Neural-network predictions for known or invented materials:

Task: estimate the ML-r2SCAN result for AgZn$_4$Ge$_4$ (I4/mmm, no. 139).
Answer: elastic shear modulus 13.7 GPa

Task: estimate the ML-r2SCAN result for melt-quenched amorphous ITZO (In:Sn:Zn = 43:37:20) (remark: a learned potential made the glass).
Answer: static k value 15.4

Task: estimate the ML-r²SCAN+D3 result for amorphous As24Si13Se63 (remark: a learned potential made the glass).
Answer: ΔE$_{form}$ -0.17 eV per atom

Task: estimate the ML-r2SCAN result for the (111) surface of TbV3ZnCr7Pd (C2).
Answer: E$_{surf}$ 1.94 J/m2

Q: What does ML-HSE06 + SOC give for Ge0.875Sn0.125/Si0.84375Ge0.15625 on InAs0.25P0.75(001) (remark: this method failed a lab check)?
A: The band offset VBM(Ge$_{0.875}$Sn$_{0.125}$) − VBM(Si$_{0.84375}$Ge$_{0.15625}$) is 0.42 eV.

Q: What does an ML model of the study of a defect (r²SCAN+rVV10, against HSE06's band edges) give for substitutional As on the Se site in ordered CdTe$_{0.75}$Se$_{0.25}$ (Pmm2, no. 25) (remark: further charges may be stable)?
A: The defect formation energy (DFE) with E$_F$ at the center of the band gap, under defect-favoring growth conditions is 0.52 eV.

Task: estimate the ML-r2SCAN result for a neutral vacancy on the Rh sublattice in Hf$_2$OsRh (Fm$\bar{3}$m, no. 225) (Rh-rich regime).
Answer: E$_f$ 1.42 eV

Task: estimate the ML-r2SCAN result for aluminum tantalate (Pbcn, no. 60) (temperature: 300).
Answer: mean κ$_{lat}$ at room temperature with no phonon–isotope scattering (r2SCAN phonon BTE) 10.9 W/m-K